## solid solution of manganese in tantalum at a temperature of 550 K
ML-r2SCAN results
GB segregation free energy: -0.7 eV

## β-Al1.5In0.25Lu0.25O3/β-Al0.5In0.25Ga1.25O3 grown on β-Al0.5Ga1.5O3(001)
an ML model of a dielectric-dependent hybrid + SOC results
remark: this method failed a lab check
barrier height for electrons going from β-Al1.5In0.25Lu0.25O3 to β-Al0.5In0.25Ga1.25O3: -0.9 eV

## F-terminated diamond(111)–Ni2B interface
ML-r2SCAN with HSE06 band edges results
remark: this method failed a lab check
electron injection barrier: 0.9 eV

## Ti2(AsO4)2(SO4) [Cc]
ML-r2SCAN results
mh: 6 mₑ